Machine-learning estimates, not calculations

Hf0.5Zr0.5O2 in hafnia's polar orthorhombic form, with Hf and Zr in alternate (001) planes, nearest-neighbour configuration of Na on the Zr sublattice and substitutional Zn on the Hf site / estimated HSE06 (remark: shallow levels aren't counted) / -3/-5 level relative to the VBM 2.17 eV
monoclinic HfO2 (P21/c), substitutional C on the Hf site and Lu occupying one Hf site on neighbouring sites / ML-estimated HSE06 / binding energy (positive if they attract) (C_Hf(-2) + Lu_Hf(-1) → C_Hf–Lu_Hf(-3)) -0.04 eV
SnO, Hf_i, q = +3, tetragonal / ML-predicted HSE06 / migration barrier 1.25 eV
TiO2 (I41/amd), interstitial H diffusion, anatase, charge -1 / ML-predicted r2SCAN / migration barrier 0.67 eV
sinoite (Si2N2O), Ti occupying one Si site directly beside a vacant Si site / ML-predicted HSE06 / energy lowering upon pairing, Ti_Si(0) + v_Si(+1) → Ti_Si–v_Si(+1) 0.9 eV
monoclinic ZrO2, Nb_Zr substitutional defect paired with the Ni_i defect at nearest-neighbour distance / estimated HSE06 / binding energy, neutral complex from neutral partners 0.38 eV
bulk 2H-WSe2, Mg replacing a W atom paired with substitutional Mo on the W sublattice / ML-estimated HSE06 / complex binding energy with E_F at the valence band's top 0.07 eV
silicon, K interstitial in the first coordination shell of Zn occupying one Si site / estimated HSE06 / binding energy with pair and constituents neutral 1.61 eV
Ge-I, Ba on Ge's site next to interstitial Li / ML-estimated HSE06 / binding energy evaluated at the valence band's top 0.38 eV
SrTiO3 (I4/mcm), N migration by the interstitial mechanism, tetragonal, charge -3 / ML-predicted HSE06 / energy barrier for diffusion (excluding formation) 1.64 eV
bixbyite In2O3, nearest-neighbour pair of Cl on the O sublattice and the Li-on-In substitution / estimated HSE06 / neutral-state association energy 2.96 eV
MoS2, interstitial Cl atoms carrying total charge +1, bulk 2H / surrogate r2SCAN / migration energy 0.74 eV
crystalline InGaZnO4, with Ga and Zn ordered in rows, Ta substituting for Ga and the Re-on-Zn substitution on neighbouring sites / ML-predicted HSE06 / binding energy (Fermi level at the conduction band's bottom) -0.21 eV
SiC, Cd(Si) diffusing via V(Si) carrying total charge +2, 4H / ML-predicted r2SCAN / hopping barrier for long-range diffusion 4.07 eV
zinc-blende InP, complex of a single F atom replacing P and a single Mn interstitial at nearest-neighbour separation / ML-HSE06 / binding energy evaluated at mid-gap 0.39 eV
β-Si3N4, nearest-neighbor pair of Zr substituting for Si and an In_Si substitution / surrogate HSE06 (remark: shallow levels aren't counted) / -1/-2 ionization level above the VBM 4.94 eV
alpha-quartz GeO2 (P3121), interstitial H atom adjacent to Ga occupying one O site / ML-predicted HSE06 (remark: shallow levels aren't counted) / +4/+2 ionization level above the VBM 1.51 eV
HfSiO4 (I41/amd), nearest-neighbour configuration of the Co_i defect and an extra Be atom between lattice sites / estimated HSE06 / binding energy, neutral complex from neutral partners 0.79 eV
GaSb (F-43m), interstitial Sn diffusion, zinc-blende, charge +1 / ML-predicted HSE06 / migration enthalpy 0.95 eV
monoclinic Ga2O3, Al_Ga-Ni_Ga pair / estimated HSE06 / complex binding energy for total charge 0 -0.02 eV
zinc-blende GaAs, interstitial Ga next to interstitial Mn / ML-predicted HSE06 / binding energy with pair and constituents neutral 0.63 eV
wurtzite AlN, single B atom replacing Al immediately neighbouring one Sn atom in place of a host Al atom / ML-HSE06 / binding energy associated with B_Al(0) + Sn_Al(+1) → B_Al–Sn_Al(+1) 0.21 eV
quartz (SiO2) (P3221), nearest-neighbour configuration of Be substituting for Si and a vacancy left by a missing O atom / estimated HSE06 (remark: shallow levels aren't counted) / charge transition level (-1/-2) below the conduction band minimum 2.16 eV
wurtzite GaN, H at an interstitial site directly beside one Y atom in place of a host Ga atom / ML-HSE06 (remark: shallow levels aren't counted) / E(+1/-1) − E_VBM 2.83 eV